formula  symmetry  method  estimated smallest direct gap including spin–orbit coupling (SOC) [eV]
triclinic In1 P5 Pd1 Pt1 Si4  P1, no. 1  ML-DFT-HSE06  0.89